ordered Na0.5Li0.5CuO2 in #8 by ML-HSE06 => ε∞ 4.9
single-layer MoSSe (S side down)/TaC(100) interface by ML-r2SCAN+rVV10 with HSE06 band edges (remark: this method failed a lab check) => electron injection barrier 0.2 eV
amorphous 43CaO–37HfO2–20MgO (mol%) by ML-r2SCAN (remark: a learned potential made the glass) => static dielectric constant 15
ZnS2(PO4)2·H2O in #14, (110) facet by ML-r2SCAN+U => IP 7.6 eV
TaFeP2 in Pnma by ML-r2SCAN => Drude plasma frequency 2.4 eV
MgF2(100)/AlInAs2(112) [zincblende (110)] heterojunction by ML-r2SCAN+rVV10 with HSE06 band edges => valence band step from AlInAs2 to MgF2 -6.6 eV
La4CdSb2Ir3 in P42/mcm by ML-PBEsol => G 30 GPa
Y2GaSe in #63, (111) facet by ML-r2SCAN+rVV10 => γ_surf 1.0 J m-2
Ca2AcCuS4 in #63, at 300 kelvin by ML-r2SCAN => isotopically pure κph 2.9 W/mK
AlAs/InP heterojunction grown on GaAs0.4375Sb0.5625(110) by ML-HSE06 + spin-orbit coupling (remark: this method failed a lab check) => valence band step from InP to AlAs 0.0 eV
Y2TcRh5B2 in #139 by ML-r2SCAN => Drude plasma frequency 3.2 eV
PtS(101)/Ru(10-10) stack by ML-r2SCAN+rVV10 (remark: this method failed a lab check) => ideal work of separation (W_sep) 3.1 J m-2
Gd2MgO4 in Pnma by ML-HSE06 => estimated Eg 5.1 eV
Co5Ge2 in #166 by ML-r2SCAN => G 75 GPa
largely disordered Be on amorphous ZrO2 with 7 O/nm² between them by ML-r2SCAN (remark: a learned potential made the glass) => unrelaxed W_sep 3.4 J m-2
CaMg4Zn7 in #156 by ML-r2SCAN => ΔHf -0.2 eV/atom
BaSrGe3Pb2Se8 in #186 by ML-r2SCAN+rVV10 => me* 0.5 m₀
KBaAl2Br in #194 by ML-r2SCAN+rVV10 => ΔHf -0.9 eV/atom
RbVLaP2O8(OH) in #14 by ML-r2SCAN+U => G 35 GPa
Fr2CdS2 in Ibam by ML-r2SCAN => high-frequency dielectric constant ε∞ (r2SCAN) 4.0
ZnMgTe2 in Cm by ML-r2SCAN+rVV10 (remark: without LO-TO splitting) => highest phonon wavenumber at q = 0 (without LO–TO splitting) 268 cm-1
MgB2C2 in #64, Li substitutional on Mg (Li_Mg) by ML-HSE06 (remark: further charges may be stable) => transition level ε(0/−1) measured from the VBM 0.0 eV
Ta2WRh9 in #123 by ML-r2SCAN => estimated Eg 0.0 eV
Sr5Si2As in #140, (411) facet by ML-r2SCAN => workfunction 2.6 eV